Machine-learning estimates, not calculations

4H-silicon carbide, complex formed by an interstitial Co atom and S substituting for C; ML-predicted HSE06 hybrid DFT; binding energy E$_b$ for S$_{C}^{+2}$ + Co$_{i}^{+1}$ → (S$_{C}$–Co$_{i}$)$^{+3}$ (energy released on pairing): -1.23 eV